Compound & Space group & Case & Functional & Remark & Result \\
\hline
Ti$_{5}$Hf$_{2}$ & P4/mbm & $\mathrm{V_{Hf}}^{×}$, Hf-rich limit & ML-DFT-r2SCAN & - & formation energy 2.6 eV \\
Ni$_{13}$Y$_{3}$B$_{2}$ & P6/mmm & $\mathrm{V_{Ni}}^{×}$, Ni-rich limit & ML-DFT-r2SCAN & - & formation energy 1.2 eV \\
crystalline Cr$_{3}$Be gate on a-ZrO$_{2}$ & - & - & ML-DFT-r2SCAN & a learned potential made the glass & unrelaxed work of separation 3.4 J/m² \\
K2InTi(PO4)3 & Cc & - & ML-r2SCAN+rVV10 & - & predicted band gap 3.3 eV \\